Machine-learning estimates, not calculations

{"formula": "hexagonal Si3N4(10-10) on Li2PdO2(001)", "xc": "estimated r2SCAN+rVV10", "work of separation [J/m²]": 2.69}